| compound | space group | method | estimated E$_{gap}$ [eV] |
|---|---|---|---|
| ZrVTe11As4Au | Cmc21 | ML-HSE06+D3 | 0.5 |